LiMgTiF6 (P312) / ML-DFT-HSE06 / high-frequency dielectric constant 2.11